# A fitted model's guesses for materials that may not exist

formula, system, method, ΔH_sol (elemental solute reference) [eV]
fcc gallium, dilute limit of Mo doping, ML-DFT (r2SCAN), 0.18